Machine-learning estimates, not calculations

When Br replacing an O atom paired with S on the O site in HfO2 in Pca21 is calculated with ML-estimated HSE06, the energy lowering upon pairing, Br_O(-1) + S_O(-2) → Br_O–S_O(-3) is 0.66 eV.
We ran ML-HSE06 on P at a site normally held by Si with one Ga atom in place of a host C atom as its nearest neighbour in 4H-SiC and found that its binding energy (positive if they attract) (Fermi level at the conduction band's bottom) is 1.26 eV.